Predictions of a model fitted to DFT for possibly hypothetical materials (not simulated directly):

crystal & theory & remark & hole barrier from the first layer into the second [eV] \\
\hline
PbHf0.5Ge0.5O3/BiAl0.5Ga0.5O3 on SrZr0.75Sn0.25O3(001) & an ML model of a dielectric-dependent hybrid+SOC & this method failed a lab check & 0.07 \\
K$_{x}$Na$_{1-x}$TaO$_{3}$ (x = 0.5)/BiLuO$_{3}$ heterojunction grown on Ba$_{0.5}$Sr$_{0.5}$ZrO$_{3}$(001) & an ML model of a dielectric-dependent hybrid+SOC & this method failed a lab check & -0.70 \\
β-AlGaO$_{3}$/β-Al$_{0.75}$In$_{0.5}$Ga$_{0.75}$O$_{3}$ heterojunction grown on β-Al$_{0.5}$Ga$_{1.5}$O$_{3}$($\bar{2}$01) & an ML model of a dielectric-dependent hybrid+SOC & this method failed a lab check & -0.54 \\
β-(In$_{x}$Ga$_{1-x}$)$_{2}$O$_{3}$ (x = 0.25)/β-Al$_{x}$In$_{1-x}$GaO$_{3}$ (x = 0.75) heterojunction grown on β-Ga$_{2}$O$_{3}$(010) & an ML model of a dielectric-dependent hybrid+SOC & this method failed a lab check & 0.02 \\
β-(In$_{x}$Ga$_{1-x}$)$_{2}$O$_{3}$ (x = 0.125)/β-AlGaO$_{3}$ heterojunction grown on β-Al$_{0.25}$Ga$_{1.75}$O$_{3}$(001) & an ML model of a dielectric-dependent hybrid+SOC & this method failed a lab check & 0.13 \\
Sr$_{x}$Ca$_{1-x}$SnO$_{3}$ (x = 0.5)/LaAl$_{x}$Sc$_{1-x}$O$_{3}$ (x = 0.75) heterojunction grown on LaInO$_{3}$(001) & an ML model of a dielectric-dependent hybrid+SOC & this method failed a lab check & -0.68 \\
β-Al$_{x}$In$_{1-x}$GaO$_{3}$ (x = 0.5)/β-(Al$_{x}$In$_{1-x}$)$_{2}$O$_{3}$ (x = 0.75) heterojunction grown on β-Al$_{0.25}$Ga$_{1.75}$O$_{3}$(001) & an ML model of a dielectric-dependent hybrid+SOC & this method failed a lab check & 0.50 \\
LaAl$_{x}$Y$_{1-x}$O$_{3}$ (x = 0.25)/Ba$_{x}$Sr$_{1-x}$TiO$_{3}$ (x = 0.5) heterojunction grown on LaScO$_{3}$(001) & an ML model of a dielectric-dependent hybrid+SOC & this method failed a lab check & -0.41 \\